A fitted model's guesses for real and hypothetical materials (not first-principles results):

ML-r2SCAN+rVV10 with HSE06 band edges run on cubic silicon (110) deposited on hexagonal SrIn2P2 (0001), coincidence cell 2 finished: hole barrier from Si into SrIn2P2 = -0.3 eV
ML-DFT-r2SCAN run on RbN [P-1, No. 2] finished: formation energy from the elements = -0.1 eV atom⁻¹
ML-DFT-r2SCAN run on glassy Zr–Ta–P (77 at.% Zr, 18 at.% Ta and 5 at.% P) (remark: a learned potential made the glass) finished: density = 8.0 g/cm3
ML-r2SCAN+rVV10 with HSE06 band edges run on rutile iridium oxide (110) contact on tetragonal K2HgO2 (101), coincidence cell 3 (remark: this method failed a lab check) finished: Schottky barrier height for electrons = 2.0 eV
ML-r2SCAN+rVV10 run on cobalt aluminide (110) deposited on rock salt-type niobium carbide (110) (remark: this method failed a lab check) finished: work of separation W_sep = 3.9 J m-2
ML-DFT-r2SCAN run on Mg2SrO3 [C2/m, No. 12], (021) face finished: valence band maximum below the vacuum level = 4.0 eV
ML-r2SCAN+rVV10 with HSE06 band edges run on cubic carbon (110) deposited on orthorhombic barium iodide (001) finished: hole barrier from C into BaI2 = -0.4 eV
ML-r2SCAN with HSE06 band edges run on Ruddlesden-Popper Zn2K3F7, Ag(Zn), in the growth regime where the defect forms most readily (remark: further charges may be stable) finished: E_form (EF at midgap) = -0.2 eV
ML-r2SCAN with HSE06 band edges run on Ag2RaGeS4 [I-42m, No. 121], v(Ge) (remark: further charges may be stable) finished: transition level ε(0/+1) measured from the VBM = 0.3 eV
ML-DFT-r2SCAN run on Ge5SeS4 [R3m, No. 160] finished: hole mass = 0.5 m0
ML-r2SCAN+U+rVV10 run on Cs3Fe2Cl8 [C2/m] finished: ωp = 0.4 eV
ML-r2SCAN+rVV10 run on Bi8Cd7VSr8I8 [P1, No. 1] finished: formation energy from the elements = -1.0 eV atom⁻¹
ML-r2SCAN+rVV10 with HSE06 band edges run on Ag(111) on SiC(11−20) (4H structure) finished: Schottky barrier height for electrons = 1.5 eV
ML-PBEsol with spin–orbit coupling run on Pd2Co2Al18LaAc [C2/m, No. 12] finished: bulk resistivity at room temperature = 29 μΩ cm
ML-DFT-r2SCAN run on SnPd3Sr3 [Cmcm, No. 63] finished: ωp = 2.8 eV
ML-r2SCAN+rVV10 run on LaTa [Pnma], (210) surface finished: surface energy σ = 1.2 J m-2